Surrogate-model predictions for real and hypothetical materials.

When RuB2 on 6H-SiC(0001) is calculated with ML-r2SCAN, the specific interfacial energy is 1.80 J m⁻².
We ran ML-r2SCAN on the (10-11) face of Sc3Ni in P-6m2 and found that its E_ad of S using r²SCAN is -3.88 eV.
When Ag(110)/1L PbI2 is calculated with ML-r2SCAN+rVV10, the work per unit area to rigidly separate the interface is 0.43 J m⁻².
When the (201) surface of Hf7B6CN2 in Cmmm is calculated with ML-PBEsol, the work function is 3.70 eV.
We ran ML-r2SCAN on MnCr2Ni3C3 in Immm and found that its free-carrier plasma frequency is 2.23 eV.
When a Cl dopant on an O site in Ba2HfTiO6 in P4mm (in the growth that favours it most) is calculated with ML-r2SCAN with HSE06 band edges (remark: further charges may be stable), the midgap formation energy is 0.73 eV.
When CaTi(PO4)2 in P2_1 is calculated with ML-r2SCAN, quasi-harmonic to first order, the average linear CTE at 300 K (r2SCAN) is 9.7 ×10⁻⁶ K⁻¹.
When YScIn in P6_3/mmc is calculated with ML-r2SCAN, the free-carrier plasma frequency is 2.78 eV.